Formula, Symmetry, Theory, Resistivity ρ at 300 K [micro-ohm cm]
orthorhombic InNb3O6, Cmcm, ML-r²SCAN, 64